# Output of a DFT surrogate for materials that may not exist

We ran ML-HSE on the (100) LuTl₃S₆ surface (P2₁/m) (from the bulk band edges) and found that its IP is 5.69 eV.
We ran ML-HSE on the (0001) Mg₃Al₂S₆ surface (R3) (from the bulk band edges) and found that its IP is 6.51 eV.
We ran ML-HSE on the (100) Cu₂SiS₃ surface (Cmc2₁) (from the bulk band edges) and found that its IP is 5.68 eV.
We ran ML-r2SCAN+U on the (001) RbNiI₃ surface (P2₁) (from the bulk band edges) and found that its IP is 5.87 eV.
We ran ML-HSE on the (101̄) GdInO₄ surface (P2/c) (from the bulk band edges) and found that its IP is 6.96 eV.
We ran ML-HSE on the (001) Tl₂CS₃ surface (C2/c) (from the bulk band edges) and found that its IP is 5.16 eV.
We ran ML-r2SCAN+U on the (010) SrTi₈O₁₆ surface (P1̄) (from the bulk band edges) and found that its IP is 3.85 eV.
We ran ML-r²SCAN on the (100) Mg₃ZnO₄ surface (I4/mmm) (from the bulk band edges) and found that its IP is 4.80 eV.
We ran ML-r²SCAN on the (100) surface of BaCa3Zn2B12O24 (P213) (from the bulk band edges) and found that its IP is 6.94 eV.
We ran ML-r2SCAN+U on the (011) SrNaPdF₇ surface (Pnma) (from the bulk band edges) and found that its IP is 8.67 eV.
We ran ML-HSE on the (111) CuNbF₆ surface (Fm3̄m) (from the bulk band edges) and found that its IP is 5.99 eV.
When the (0001) surface of K4HgP2 (R-3m) (from the bulk band edges) is calculated with ML-r2SCAN+rVV10, the IP is 2.55 eV.
We ran ML-r²SCAN on the (120) SrNb₂O₆ surface (Pbam) (from the bulk band edges) and found that its IP is 6.45 eV.
When the (101̄0) Al₅Si₃N surface (P6₃mc) (from the bulk band edges) is calculated with ML-r²SCAN, the IP is 4.39 eV.
When the (100) Ca₂InAlS₅ surface (Cmc2₁) (from the bulk band edges) is calculated with ML-HSE, the IP is 6.25 eV.
We ran ML-HSE on the (100) ScAlSiO₅ surface (Pnnm) (from the bulk band edges) and found that its IP is 8.49 eV.
We ran ML-HSE on the (101̄) Hf₃Ge₂SiO₁₂ surface (C2/c) (from the bulk band edges) and found that its IP is 8.60 eV.
When the (001) matlockite-type SmOCl surface (from the bulk band edges) is calculated with ML-HSE (remark: 4f levels left out), the IP is 8.22 eV.
We ran ML-r²SCAN on the (123̄0) Ba₆CaI₂F₁₂ surface (P6̄) (from the bulk band edges) and found that its IP is 5.59 eV.
When the (001) Cs₂Ni₃Se₄ surface (Fmmm) (from the bulk band edges) is calculated with ML-HSE, the IP is 3.54 eV.
We ran ML-HSE on the (001) C₆H₅Fr₂NaO₇ surface (P1̄) (from the bulk band edges) and found that its IP is 5.82 eV.
We ran ML-HSE on the (10-10) surface of Ra3SbN (P63/mmc) (from the bulk band edges) and found that its IP is 3.31 eV.
We ran ML-HSE on the (100) Nb₄Ge₂O₁₃ surface (C2/c) (from the bulk band edges) and found that its IP is 7.08 eV.
We ran ML-r2SCAN+rVV10 on the (100) Rb₂FeSnCl₆ surface (P2) (from the bulk band edges) and found that its IP is 5.12 eV.